# Neural-network predictions (not calculations)

Compound  Symmetry  Theory  Estimated band gap [eV]
Sc3BiTe6  #11  ML-GW (G0W0 from r2SCAN)  1.11
C10H6Cl6HgN2  #117  ML-DFT-HSE06  4.11